Approximate values from a learned model for known or invented materials

crystal & system & functional & heat of solution from its element [eV] \\
\hline
body-centered tetragonal indium & dilute Y dopant & ML-r2SCAN & -1.5 \\